A fitted model's guesses for real and hypothetical materials (not simulated directly).

Q: What does ML-r2SCAN+rVV10 give for HfPTeS glass (atomic ratio Hf:P:Te:S = 10:10:44:36) (remark: a learned potential made the glass)?
A: The mean coordination is 2.8.

Q: What does ML-r2SCAN meta-GGA give for triclinic Lu6Ge4O17 [P-1]?
A: The mean sound speed is 3.10 km/s.

Q: What does ML-r2SCAN meta-GGA give for tetragonal Pd4Te [P-421c]?
A: The resistivity times mean free path along best axis is 21.4 ×10⁻¹⁶ Ω m².

Q: What does ML-DD-r2SCANH with spin-orbit coupling give for tetragonal NbTi3O10 [P-4m2]?
A: The excess of the least direct gap over the band gap by DD-r2SCANH is 0.063 eV.

Q: What does ML-r2SCAN meta-GGA give for orthorhombic CsTm2Cu3Se5 [Cmcm]?
A: The mean sound speed is 2.36 km/s.

Task: estimate the ML-r2SCAN with spin–orbit coupling result for trigonal ScInGeI6 [P312].
Answer: valence spin splitting 43.71 meV

Q: What does ML-r2SCAN meta-GGA give for monoclinic In3Ge2Bi [P21/m]?
A: The cohesive energy with spin-orbit coupling is 2.61 eV/atom.

Task: estimate the ML-r2SCAN meta-GGA result for tetragonal AgAlSn [P4/nmm].
Answer: rms Fermi velocity 11.3 ×10⁵ m/s